Machine-learning estimates, not calculations

| Crystal | Functional | Remark | Result |
|---|---|---|---|
| tetragonal Sn(101) covered by tetragonal Mo3B2(100) | ML-r2SCAN+rVV10 | - | work of separation (WoS) 3.21 J/m^2 |
| P63/mmc Zr(10-11) on P63mc MoN(10-10) | ML-r2SCAN+rVV10 | - | work of separation (WoS) 4.38 J/m^2 |
| bcc V(110) covered by FeB-type ZrGe(010) | ML-r2SCAN+rVV10 | - | work of separation (WoS) 3.7 J/m^2 |
| Fd-3m HfW2(111) on F-43m BN(110) | ML-r2SCAN+rVV10 | this method failed a lab check: work of separation | work of separation (WoS) 3.09 J/m^2 |
| rhombohedral RbHoS2(11-20) covered by δ-NbN(100) | ML-r2SCAN+rVV10 | this method failed a lab check: work of separation | work of separation (WoS) 0.83 J/m^2 |
| cubic CuI(100) covered by tetragonal BaNb4O6(100) | ML-r2SCAN+rVV10 | this method failed a lab check: work of separation | work of separation (WoS) 1.24 J/m^2 |
| Pm-3m Pd3Sn(111) on R-3m Bi3Se4(0001) | ML-r2SCAN+rVV10 | - | work of separation (WoS) 1.07 J/m^2 |
| AgMg(110) bonded to LiYF4(112) | ML-r2SCAN+rVV10 | this method failed a lab check: a work of adhesion's change between two substrates | interfacial cleavage energy 0.52 J/m^2 |
| hexagonal LiO(0001) covered by ilmenite-type CaSnO3(01-12) | ML-r2SCAN+rVV10 | - | work of separation (WoS) 1.18 J/m^2 |
| Pt3Sn(111) bonded to ReB2(10−10) | ML-r2SCAN+rVV10 | this method has passed no lab check, and failed one on pairs that react | interfacial cleavage energy 4.04 J/m^2 |
| tetragonal FePt(001) covered by bcc W(100) | ML-r2SCAN+rVV10 | - | work of separation (WoS) 5.57 J/m^2 |
| Al(001) bonded to Sn-ended Ti2SnC(0001) | ML-r2SCAN+rVV10 | this method has passed no lab check, and failed one on pairs that react | interfacial cleavage energy 1.81 J/m^2 |